monoclinic Hf₂S₆Se (C2/m, monoclinic), fluorine-on-sulfur substitution (FS), in the growth that favours it most by ML-r²SCAN+rVV10 with HSE06 band edges (remark: further charges may be stable) → defect formation energy with E_F halfway between the VBM and CBM 0.80 eV